Predictions of a model fitted to DFT for real and hypothetical materials (not first-principles results).

## cubic PbPd$_6$Ti in No. 225
ML-r2SCAN results
E$_f$: -0.45 eV per atom

## Hf$_2$Au/4H-SiC(0001) Schottky junction
ML-r²SCAN with HSE06 band edges results
remark: this method failed a lab check
n-type Schottky barrier height: 1.21 eV

## tetragonal Ni$_5$V$_4$Zn in No. 123, (001) facet
an ML model of the study of adsorption in HSE06+D4 (starting from r²SCAN's structures) results
H adsorption energy (HSE06+D4): -0.57 eV

## SrTa3O8 in Amm2
ML-r2SCAN results
E$_f$: -3.13 eV per atom

## Fe$_{39}$Co$_{43}$B$_{12}$Bi$_6$ glass
ML-r2SCAN results
remark: a learned potential made the glass
volumetric mass density: 8.43 g/cm^3

## Na5WO6 in C2/m
ML-r2SCAN results
G: 38.1 GPa

## trigonal BaCoO$_6$Os in No. 149
ML-HSE06 results
estimated bandgap: 1.56 eV

## P-3m1 HfSe2(0001) on F-43m ZnS(110)
ML-r²SCAN+rVV10 with HSE06 band edges results
hole barrier from HfSe$_2$ into ZnS: 0.82 eV

## monolayer HfSe2 on HfN(100)
ML-r²SCAN+rVV10 with HSE06 band edges results
remark: this method failed a lab check
n-type Schottky barrier height: 0.13 eV

## hexagonal NaPZn in No. 186
ML-r2SCAN results
Tr(κ$_L$)/3 of the isotopically pure material at room temperature (BTE, r2SCAN functional): 4.2 W/m-K

## monoclinic K$_3$La$_8$S$_{12}$ in No. 10, (10$\bar{1}$) facet
ML-RPBE results
energy of adsorption of H$_2$O (GGA-RPBE): -0.57 eV

## KCuAu2S2 in C2/m, (20-1) surface, from the bulk band edges
ML-r²SCAN+rVV10 results
ionization energy: 4.40 eV

## YCo2RhB2 in Cmmm, (010) surface
ML-r2SCAN results
E$_{ad}$ of H using r²SCAN: -0.92 eV

## tetragonal GeO$_7$Sb$_2$ in No. 84, O on the Ge site (OGe)
ML-r²SCAN+rVV10 with HSE06 band edges results
remark: further charges may be stable
(0/+) CTL above the VBM: 1.36 eV

## AuPb2 on diamond(111)
ML-r²SCAN with HSE06 band edges results
remark: this method failed a lab check
n-type Schottky barrier height: 4.00 eV

## GeN4 in P-1, (112) surface, from the bulk band edges
ML-HSE06 results
ionization energy: 7.06 eV

## triclinic C$_8$Ca$_3$La$_8$O$_{16}$Tb$_4$ in No. 2
ML-r²SCAN+U results
average electron effective mass: 1.90 m_0

## amorphous 47SiO$_2$-47CaO-6ZnO (mol%)
ML-r2SCAN results
remark: a learned potential made the glass
ε(0): 8.9

## monoclinic GeP$_4$Si$_2$ in No. 8
ML-r2SCAN results
G: 48.8 GPa

## tetragonal Cl$_5$F$_{10}$V$_3$ in No. 84
ML-r²SCAN and r²SCAN+rVV10 results
optical permittivity ε$_{opt}$: 3.48

## orthorhombic AgPuRbSe$_3$ in No. 63
ML-r²SCAN+rVV10 results
bulk modulus K: 31.1 GPa

## WC-type MoP(10$\bar{1}$0)/cubic YN(100) interface
ML-r²SCAN+rVV10 results
remark: this method failed a lab check
work per unit area to separate the interface into two free surfaces: 1.21 J/m²

## Ra3SiO5 in I4/mcm
ML-r2SCAN results
optical permittivity ε$_{opt}$: 3.61

## tetragonal Li$_9$SmTe$_6$ in No. 87, neutral Te vacancy (VTe), tellurium chemical potential at its upper limit
ML-r²SCAN+rVV10 results
formation energy: 4.24 eV